| crystal | method | remark | work of separation W$_{sep}$ [J m⁻²] |
|---|---|---|---|
| trigonal TiSe$_{2}$ (0001) on a monoclinic ZnAs$_{2}$ (100) substrate | ML-r²SCAN+rVV10 | this method failed a lab check | 0.41 |
| trigonal Sm$_{2}$O$_{2}$Se (01-11) on a bcc W (110) substrate | ML-r²SCAN+rVV10 | this method failed a lab check | 1.77 |
| L10 MnPt (101) on a rhombohedral PdCoO$_{2}$ (0001) substrate | ML-r²SCAN+rVV10 | this method failed a lab check | 4.61 |
| orthorhombic La$_{2}$TiO$_{5}$ (001) on a cubic TbHg (111) substrate | ML-r²SCAN+rVV10 | this method failed a lab check | 2.12 |
| 4H SiC (11-20) on a rhombohedral AgScO$_{2}$ (01-12) substrate | ML-r²SCAN+rVV10 | this method failed a lab check | 2.17 |
| orthorhombic Sc$_{2}$Se$_{3}$ (001) on a monoclinic BiVO$_{4}$ (110) substrate | ML-r²SCAN+rVV10 | this method failed a lab check | 0.79 |
| hexagonal CdSe (10-10) on a monoclinic Cu$_{2}$GeSe$_{3}$ (010) substrate, lattice match 2 | ML-r²SCAN+rVV10 | this method failed a lab check | 0.43 |
| R-3 ZnTiO3(0001) on P63mc MgTe(10-10) | ML-r²SCAN+rVV10 | this method failed a lab check | 1.00 |
| Pna21 MgSiN2(010) on Pnma SrGd2O4(001) | ML-r²SCAN+rVV10 | this method failed a lab check | 1.94 |
| hexagonal NbN (10-10) on a hexagonal Cd (0001) substrate, lattice match 3 | ML-r²SCAN+rVV10 | this method failed a lab check | 1.05 |
| cubic MgAl$_{2}$O$_{4}$ (100) on a cubic SrN$_{2}$O$_{6}$ (100) substrate | ML-r²SCAN+rVV10 | this method failed a lab check | 1.50 |
| Fm-3m Rh(111) on Fddd RuGa2(001) | ML-r²SCAN+rVV10 | this method failed a lab check | 4.50 |
| rhombohedral MgCN$_{2}$ (01-12) on a tetragonal MnO$_{2}$ (110) substrate | ML-r²SCAN+rVV10 | this method failed a lab check | 0.97 |
| WC-type MoP (10-10) on a cubic InSb (100) substrate | ML-r²SCAN+rVV10 | this method failed a lab check | 1.19 |
| rutile IrO$_{2}$ (101) on a tetragonal Ca$_{3}$BN$_{3}$ (110) substrate | ML-r²SCAN+rVV10 | this method failed a lab check | 1.99 |
| orthorhombic Co$_{2}$Si (001) on a trigonal Li$_{2}$ZrF$_{6}$ (10-11) substrate | ML-r²SCAN+rVV10 | this method failed a lab check | 0.40 |